Surrogate-model predictions

## monoclinic hafnium(IV) oxide, N incorporated on the O sublattice paired with an interstitial Cr atom
ML-estimated hybrid DFT (HSE06) results
binding energy (positive if they attract) (between neutral defects): 2.84 eV

## monoclinic ZrO2 in P21/c, Ga on Zr's site next to W on Zr's site
ML-predicted hybrid DFT (HSE06) results
remark: shallow levels aren't counted
transition level above valence band (+2/+1): 0.41 eV

## zinc-blende InP in F-43m, Ga on In's site next to P on In's site
ML-predicted hybrid DFT (HSE06) results
binding energy (positive if they attract) (Ga_In(0) + P_In(+1) → Ga_In–P_In(+1)): 0.05 eV

## cubic gallium monoarsenide, As-on-Ga antisite paired with Ca incorporated on the Ga sublattice
surrogate hybrid DFT (HSE06) results
remark: shallow levels aren't counted
transition level below conduction band (+1/0): 0.56 eV

## h-boron nitride, Si incorporated on the B sublattice paired with Sn incorporated on the B sublattice
ML-predicted hybrid DFT (HSE06) results
remark: shallow levels aren't counted
transition level above valence band (0/-1): 4.31 eV

## orthorhombic yttrium(III) fluoride in Pnma, No. 62, Ge hopping between interstitial positions, q=+4
ML-predicted DFT (r2SCAN) results
migration barrier: 1.92 eV

## argutite (germanium(IV) oxide), Li incorporated on the Ge sublattice paired with Te incorporated on the O sublattice
estimated hybrid DFT (HSE06) results
binding energy (positive if they attract) (Li_Ge(+1) + Te_O(+2) → Li_Ge–Te_O(+3)): 6.31 eV

## θ-aluminum(III) oxide, Cd incorporated on the Al sublattice paired with Fe incorporated on the Al sublattice
ML-hybrid DFT (HSE06) results
binding energy (positive if they attract) (Cd_Al(0) + Fe_Al(0) → Cd_Al–Fe_Al(0)): 0.61 eV

## wurtzite zinc monoxide, Ta incorporated on the Zn sublattice paired with an interstitial Be atom
surrogate hybrid DFT (HSE06) results
remark: shallow levels aren't counted
transition level above valence band (+5/+4): 1.22 eV

## wurtzite aluminium nitride, Mn incorporated on the Al sublattice paired with Si incorporated on the Al sublattice
ML-estimated hybrid DFT (HSE06) results
remark: shallow levels aren't counted
transition level above valence band (+2/+1): 0.78 eV

## hexagonal gallium mononitride, As incorporated on the Ga sublattice paired with a native N interstitial
ML-predicted hybrid DFT (HSE06) results
binding energy (positive if they attract) (As_Ga(0) + N_i(0) → As_Ga–N_i(0)): 1.85 eV

## rutile tin(IV) oxide in P4_2/mnm, No. 136, Mg incorporated on the Sn sublattice paired with Mg incorporated on the Sn sublattice
surrogate hybrid DFT (HSE06) results
remark: shallow levels aren't counted
transition level above valence band (0/-1): 1.13 eV

## hafnium zirconate in Pc, No. 7, Al incorporated on the Hf sublattice paired with W incorporated on the Hf sublattice, an ordered alloy
ML-estimated hybrid DFT (HSE06) results
remark: shallow levels aren't counted
transition level above valence band (0/-1): 3.73 eV

## 3C-carborundum in F-43m, No. 216, Hf hopping between interstitial positions, q=+1
estimated hybrid DFT (HSE06) results
migration barrier: 1.93 eV

## fluorite-type nickel disilicide in Fm-3m, No. 225, diffusion of Si-site Sc via Si vacancies
estimated DFT (r2SCAN) results
migration barrier: 1.95 eV

## bixbyite diindium trioxide, Zr incorporated on the In sublattice paired with an interstitial C atom
ML-predicted hybrid DFT (HSE06) results
binding energy (positive if they attract) (Fermi level at mid-gap): -1.38 eV